{"compound": "Pt₂OCl₂", "space_group": "No. 141", "system": "(0 0 1) facet, from the bulk band edges", "method": "ML-r2SCAN", "ionization energy [eV]": 6.6}
{"compound": "LuCoO3", "space_group": "Pnma", "system": "interstitial K", "method": "an ML model of the study of a defect (r2SCAN, against HSE06's band edges, with one trapped carrier's self-interaction removed)", "remark": "further charges may be stable", "defect formation energy for a midgap Fermi level, minimized over the allowed atomic chemical potentials [eV]": 8.4}
{"compound": "PdZnAl₃", "space_group": "No. 64", "method": "ML-r2SCAN", "shear modulus μ [GPa]": 55}
{"compound": "Li₆CuB₄O₁₀", "space_group": "No. 1", "method": "ML-r2SCAN", "high-frequency dielectric constant ε∞ (r2SCAN)": 2.7}
{"compound": "KYTlSeClF₄", "space_group": "No. 129", "system": "point defect V_Se", "method": "ML-HSE06", "remark": "further charges may be stable", "(0/+1) defect level above the top of the valence band [eV]": 1.2}
{"compound": "crystalline Mo₃HfC₄ on HfO₂", "method": "ML-r2SCAN", "remark": "a learned potential made the glass", "unrelaxed work of adhesion [J/m2]": 1.7}
{"compound": "RhIr₂InB", "space_group": "No. 123", "method": "ML-r2SCAN", "intraband plasma frequency [eV]": 3.7}
{"compound": "BiAlSn₆O₁₆", "space_group": "No. 3", "system": "(1 1 0) facet", "method": "an ML model of the study of adsorption in HSE06+D4 (starting from r2SCAN's structures)", "energy of adsorption of NH₃ from the D4-corrected HSE06 hybrid functional [eV]": -2.0}